README: all listed values are machine-learned estimates of what the stated method would give and should not be cited as calculations or measurements. Some random noise has been added.

For O on the C sublattice with Ta substituting for Si as its nearest neighbour in 3C-SiC (remark: all defects neutral), the ML-estimated HSE06 defect-pair binding energy is 1.0 eV.
The pair binding energy (energy of the isolated neutral defects minus that of the neutral pair) for the Mn-on-Ge substitution as a nearest neighbour of the F interstitial in SiGe, ordered as zinc blende (the real alloy is random), according to ML-estimated HSE06, is 1.4 eV.
Based on ML-estimated HSE06, the neutral binding energy (referenced to the two isolated neutral defects, positive if pairing is favoured) for a single Pd interstitial adjacent to one W atom in place of a host Ge atom in Ge (Fd-3m) is estimated at 1.3 eV.
The predicted interfacial dopant segregation energy for the Mg_Ge substitutional defect sitting between the TaGe2 film and the Ge(111) surface (remark: an idealized interface), using ML-estimated r2SCAN, is -2.0 eV.
The ML-estimated HSE06 data give the binding energy (energy released when two neutral defects form a neutral pair) for substitutional Sn on the Ge site and Ag occupying one Ge site in adjacent positions in the Ge lattice as 0.2 eV.
ML-estimated HSE06 predicts the neutral-pair binding energy (positive when the pair is more stable than its separate neutral parts) for Ge with Cr on a host lattice site sitting right next to Ba at a site normally held by Ge to be 1.90 eV.
The relaxed separation work (lower of the values for leaving the impurity on the film or on the substrate) for the Mo(110)/A-type sesquioxide-type La2O3(0001) junction incorporating 12.2 S atoms per square nanometre (remark: this method failed a lab check: a work of adhesion's change between two substrates), according to ML-estimated r2SCAN+rVV10, is 0.8 J/m2.
In this work, the energy of segregation (dopant at the optimal interface site minus dopant in the semiconductor) for Sn substituting for Si at the junction of Ni3Sb and Si(001) (remark: an idealized interface) at the ML-estimated r2SCAN level is about -0.19 eV.
For a complex of the Ru interstitial and a single Pd atom replacing Ge at nearest-neighbour separation in germanium, the pair binding energy (neutral charge states, negative if unbound) at the ML-estimated HSE06 level of theory is 1.4 eV.
